Surrogate-model predictions

compound & functional & work of separation [J/m²] \\
\hline
Ni3B (010) (Pnma)/Pd3Sn (110) (Pm-3m) interface & ML-r2SCAN+rVV10 & 3.51 \\